Estimated by a model fitted to DFT

ML-estimated r²SCAN+rVV10 run on P63/mmc Cr2AlC(0001) on Cmcm YGe3(001) finished: work of separation = 3.5 J/m²
ML-estimated r²SCAN+rVV10 run on Sc(0001) on TaC(110) (rock salt structure) (remark: this method has passed no lab check, and failed one on pairs that react) finished: work of separation = 5 J/m²
ML-estimated r²SCAN+rVV10 run on I4/m Ti5Se4(110) on R-3c Al2O3(01-12) (remark: this method failed a lab check: work of separation) finished: work of separation = 0.9 J/m²
ML-estimated r²SCAN+rVV10 run on cubic TiRu (111)/hexagonal CuS (0001) stack finished: work of separation = 4 J/m²
ML-estimated r²SCAN+rVV10 run on Cu₃Au (111) in contact with SnO (001) (remark: this method failed a lab check: a work of adhesion's change between two substrates) finished: work of separation = 1.2 J/m²
ML-estimated r²SCAN+rVV10 run on rhombohedral Bi (0001)/cubic Au (110) stack finished: work of separation = 1.2 J/m²
ML-estimated r²SCAN+rVV10 run on cubic PaIr₃ (100)/orthorhombic PtGe (001) stack finished: work of separation = 3.7 J/m²
ML-estimated r²SCAN+rVV10 run on cubic PrB₆ (111)/cubic Co₂MnSn (100) stack finished: work of separation = 3.2 J/m²
ML-estimated r²SCAN+rVV10 run on Cu₃Au (111) in contact with quartz-structured SiO₂ (0001) (remark: this method failed a lab check: a work of adhesion's change between two substrates) finished: work of separation = 0.4 J/m²
ML-estimated r²SCAN+rVV10 run on rhombohedral LiPb (011̄2)/cubic Nb₃Te (110) stack finished: work of separation = 2.2 J/m²
ML-estimated r²SCAN+rVV10 run on Cd (0001) in contact with Y₂SiO₅ (001) (remark: this method failed a lab check: a work of adhesion's change between two substrates) finished: work of separation = 0.6 J/m²
ML-estimated r²SCAN+rVV10 run on orthorhombic YGe₃ (001)/cubic YSe (100) stack finished: work of separation = 1.6 J/m²